a-Ta2O5–SiO2–Ga2O3 (66.1 mol% Ta2O5, 30.5 mol% SiO2, 3.4 mol% Ga2O3); ML-r2SCAN+rVV10 (remark: a learned potential made the glass); Young's modulus 84 GPa
a-Si92N8 (mass density 2.416 g cm⁻³); ML-r2SCAN+rVV10 (remark: a learned potential made the glass); Young's modulus 125 GPa
Ta79P21 metallic glass (at.%, mass density 2.376 g cm⁻³); ML-r2SCAN+rVV10 (remark: a learned potential made the glass); Young's modulus 203 GPa
Ni64Cu33Hf3 metallic glass (at.%); ML-DFT (r2SCAN) (remark: a learned potential made the glass; the modulus is about 15% above a fully relaxed glass's); Young's modulus 114 GPa
amorphous Sb28Sn10Se55As7; ML-r2SCAN+rVV10 (remark: a learned potential made the glass); Young's modulus 20.7 GPa
Cu82La7P11 metallic glass (at.%); ML-DFT (r2SCAN) (remark: a learned potential made the glass; the modulus is about 15% above a fully relaxed glass's); Young's modulus 79 GPa
a-As27Sb33S40 (at.%); ML-r2SCAN+rVV10 (remark: a learned potential made the glass); Young's modulus 22.1 GPa
amorphous Si70Sr30 oxynitride with 50% N; ML-r2SCAN+rVV10 (remark: a learned potential made the glass); Young's modulus 105 GPa
amorphous Si50Zn31Ge19 oxide; ML-r2SCAN+rVV10 (remark: a learned potential made the glass); Young's modulus 63 GPa
a-Zn12Si12Se66S10 (at.%); ML-r2SCAN+rVV10 (remark: a learned potential made the glass); Young's modulus 15.9 GPa
a-Al2O3–Lu2O3 (67 mol% Al2O3, 33 mol% Lu2O3); ML-r2SCAN+rVV10 (remark: a learned potential made the glass); Young's modulus 132 GPa
a-(TiO2)0.684(Ta2O5)0.316; ML-r2SCAN+rVV10 (remark: a learned potential made the glass); Young's modulus 102 GPa